| Crystal | Space group | Case | Theory | Ionization potential (IP) [eV] |
|---|---|---|---|---|
| ZnIn2TiSe6 | Ibca | (111) surface | ML-r²SCAN | 5.86 |
| Sr5Nb2Cu2MoO16 (010) | Fdd2, No. 43 | - | ML-r²SCAN | 5.90 |
| CaGeSe2 (010) | P21/c, No. 14 | - | ML-r²SCAN+rVV10 | 4.62 |
| CsY3Sb2Te2 (11-20) | R32, No. 155 | - | ML-r²SCAN+rVV10 | 3.91 |
| Rb2FeI4 (111) | P21, No. 4 | - | ML-r²SCAN+rVV10 | 4.94 |
| Hf3O3N2 (010) | Cmcm, No. 63 | - | ML-r²SCAN+rVV10 | 6.08 |
| MnTe (11-24) | P63/mmc, No. 194 | - | ML-r²SCAN | 4.88 |
| Li2B2Te5 (111) | Cmcm, No. 63 | - | ML-r²SCAN+rVV10 | 5.13 |
| MgGeTeO6 (11-22) | P-31c, No. 163 | - | ML-r²SCAN+rVV10 | 7.43 |
| FeCrF6 (110) | P2/c, No. 13 | - | ML-r²SCAN+U | 8.49 |
| Cu2Ge3O8 | C2/m | (100) surface | ML-r²SCAN+U+rVV10 | 6.84 |
| Y2TiMoO8 (321) | I-4, No. 82 | - | ML-r²SCAN | 6.97 |
| C6H2PO2F5 (010) | P21, No. 4 | - | ML-r²SCAN+rVV10 | 6.74 |
| Cs4ZnSeS2 (001) | P-1, No. 2 | - | ML-r²SCAN | 2.87 |
| Al2GeS4 | P-3m1 | (0001) surface | ML-r²SCAN+D4 | 5.18 |
| LuAlO3 (10-1) | P21/m, No. 11 | - | ML-r²SCAN | 6.32 |
| RhTaMoO7 (102) | P21212, No. 18 | - | ML-r²SCAN+rVV10 | 6.58 |
| Pd2ZnHf2O7 (101) | P-421m, No. 113 | - | ML-r²SCAN | 5.39 |
| Ti3Ge4Ru3O20 (010) | P-1, No. 2 | - | ML-r²SCAN+rVV10 | 6.61 |
| NaPbScF6 (0001) | P-31c, No. 163 | - | ML-r²SCAN | 7.08 |
| BiPSe4 | P-1 | (001) surface | ML-r²SCAN | 6.00 |
| NaSc2Al7C7 (0001) | P-6m2, No. 187 | - | ML-r²SCAN | 1.42 |
| GeO(SeO3) | Pnma | (001) surface | ML-r²SCAN+rVV10 | 7.45 |
| Y2TiSnO6 (0001) | R-3, No. 148 | - | ML-r²SCAN | 5.21 |
| TeSe4O14 (100) | P21/c, No. 14 | - | ML-r²SCAN+rVV10 | 9.01 |
| Ba3ScRuO6 (10-14) | R-3c, No. 167 | - | ML-r²SCAN+rVV10 | 2.15 |
| CsAcHgSe3 (0001) | R-3, No. 148 | - | ML-r²SCAN+rVV10 | 3.62 |
| FeZr6Br12 (10-11) | R-3, No. 148 | - | ML-r²SCAN+rVV10 | 3.97 |
| Ca2InMoO5N (110) | Cmc21, No. 36 | - | ML-r²SCAN | 5.85 |
| Al3(PO4)2 (01-18) | R3m, No. 160 | - | ML-r²SCAN+U+rVV10 | 5.98 |
| Mg3As2 (10-10) | P-3m1, No. 164 | - | ML-r²SCAN+rVV10 | 4.38 |
| Sr2TiZrN4 | Pmma | (011) surface | ML-r²SCAN | 3.08 |